Properties predicted by machine learning for possibly hypothetical materials:

crystal, space group, system, theory, result
Cd3MgO4, "Pmn2_1, no. 31", (1 1 0) slab, ML-r2SCAN meta-GGA, E_ads of NH3 (r2SCAN) -1.19 eV
VZr2N3, "P-3m1, no. 164", (10-12) slab, ML-r2SCAN meta-GGA, fluorine adsorption energy calculated with the r²SCAN functional -2.43 eV
Fe5LaGe7, "Imm2, no. 44", (0 0 1) slab, ML-RPBE, RPBE adsorption energy of N -0.04 eV
Mo4HfSc, "F-43m, no. 216", (1 1 0) slab, an ML model of the study of adsorption in HSE06 (starting from r²SCAN's structures), ΔE_ads(CO) at the HSE06 level -3.08 eV
InRu3V2, "P4/mmm, no. 123", (0 0 1) slab, ML-r2SCAN meta-GGA, E_ads of H2O (r2SCAN) -0.28 eV
Al3Zn3CoPt3, R-3, (11-23) surface, ML-r2SCAN meta-GGA, E_ads of NH3 (r2SCAN) -1.08 eV
Ti2CaN3, "Immm, no. 71", (0 1 3) slab, ML-r2SCAN meta-GGA, oxygen adsorption energy calculated with the r²SCAN functional -1.85 eV
La29In31O, "Cm, no. 8", (0 0 1) slab, ML-RPBE, RPBE adsorption energy of H -0.40 eV
RuV2Nb3, "Cmmm, no. 65", (2 0 1) slab, "ML-BEEF-vdW, on RPBE's structures", "ΔE_ads of H* (DFT, BEEF-vdW) -0.90 eV"
Pt2Ca2Pd, "P-1, no. 2", (0 1 2) slab, ML-RPBE, RPBE adsorption energy of C 2.86 eV
Fe8Mo3Zr, "P3m1, no. 156", (10-13) slab, ML-r2SCAN meta-GGA, hydrogen adsorption energy calculated with the r²SCAN functional -0.93 eV
beta-NbBiO4, -, (0 0 1) slab, an ML model of the study of adsorption in HSE06 (starting from r²SCAN's structures), ΔE_ads(CO) at the HSE06 level -0.14 eV